Machine-learning estimates for possibly hypothetical materials (not calculations).

Calculations on Mo3Re in contact with a-HfO2, with 4.5 O/nm² at the interface with ML-DFT (r2SCAN) (remark: a learned potential made the glass; this method failed a lab check) yield an EWF of 4.29 eV. Calculations on the (103) surface of MgPtIr [Imma] with ML-DFT (r2SCAN) yield a work function φ of 4.57 eV. Calculations on the β-(AlxGa1−x)2O3 (x = 0.625)/β-(InxGa1−x)2O3 (x = 0.125) interface on β-Ga2O3(001) with an ML model of a dielectric-dependent hybrid+SOC (remark: this method failed a lab check) yield a conduction-band edge of β-In0.25Ga1.75O3 above that of β-Al1.25Ga0.75O3 of -1.26 eV. Calculations on the (112) surface of ScVO2Cl2 [P-4m2] with ML-r2SCAN+U yield an E_vac − E_VBM of 5.59 eV. With ML-DFT (r2SCAN), we obtain for Ca6Ga7Sn4PdS2 [P63/mmc] an enthalpy of formation of -0.87 eV per atom. With ML-r2SCAN+U, we obtain for Ta2V3O8 [P31c] a shear modulus μ of 71 GPa. Calculations on interstitial H in LaBiO3 [R3c] with an ML model of the study of a defect (r2SCAN, against HSE06's band edges) (remark: further charges may be stable) yield a defect formation energy E_f (EF at midgap, most favorable chemical potentials) of 0.65 eV. With ML-DFT (r2SCAN), we obtain for Ga2TeSe4 [P3] a static εr of 16.4. With ML-DFT (r2SCAN), we obtain for YZr2Zn3Sn6 [I4/mmm] an enthalpy of formation of -0.36 eV per atom. Calculations on YAs on AlSb(110) with ML-DFT (r2SCAN) yield an interface energy E_int of 0.67 J m-2. Calculations on the (010) surface of Na2Sn(OH)6 [P21/c] (from the bulk band edges) with ML-hybrid DFT (HSE06) yield an E_vac − E_VBM of 7.04 eV. Calculations on Ti on Al's site in SrAl2O4 [P21] with ML-r2SCAN with HSE06 band edges (remark: further charges may be stable) yield a (0/-1) level relative to the valence band maximum of 5.96 eV. With ML-DFT (r2SCAN), we obtain for crystalline Zr in contact with a-HfSiO4, with 7 O/nm² at the interface (remark: a learned potential made the glass; this method failed a lab check) an EWF of 3.92 eV. Calculations on Pm-3m SmRh(100) on P-4m2 Ga2AsP(100) [zincblende (110)], fit 2 with ML-r2SCAN+rVV10 with HSE06 band edges (remark: this method failed a lab check; 4f levels left out) yield an electron Schottky barrier of 1.07 eV. Calculations on crystalline Ti in contact with a-SiO2 with ML-DFT (r2SCAN) (remark: a learned potential made the glass) yield an unrelaxed work of adhesion of 3.62 J m-2. Calculations on BaCa8As6 [P-3m1] with ML-r2SCAN+rVV10 yield an electron effective mass m* of 0.86 m0. With ML-r2SCAN+rVV10, we obtain for melt-quenched amorphous ZrO2-Nb2O5-PbO (25 mol% Nb2O5 and 16.2 mol% PbO, balance ZrO2) (remark: a learned potential made the glass) an E-modulus of 89 GPa. With ML-r2SCAN+U, we obtain for CsTi2Cl7 [P2/c] an electron effective mass m* of 13.5 m0. Calculations on InGaSb2(100) [zincblende (110)] with an InSe(0001) (P63/mmc) overlayer with ML-r2SCAN+rVV10 (remark: this method failed a lab check) yield an ideal work of separation (W_sep) of 0.19 J m-2. With ML-DFT (r2SCAN), we obtain for ScGaAs2 [Cmc21] an enthalpy of formation of -0.81 eV per atom. Calculations on the Rh–Ru antisite pair in Rh2RuGa3 [P4/mmm] (charge: 0) with ML-DFT (r2SCAN) yield an energy required to interchange two atoms on nearby lattice sites of 0.04 eV. With ML-DFT (r2SCAN), we obtain for the (221) surface of MoRu2Zn [Fm-3m] a r2SCAN-calculated chlorine adsorption energy ΔE_Cl of -2.03 eV. With ML-r2SCAN+rVV10, we obtain for Cd2Hg2Te3Se [C2] a direction-averaged phonon thermal conductivity of the isotopically pure crystal at 300 K from the Boltzmann transport equation with r2SCAN of 0.57 W/m·K. Calculations on the (102) surface of Rb4K4Hg3CdTe4 [P4mm] with ML-r2SCAN+rVV10 yield an E_vac − E_VBM of 3.27 eV.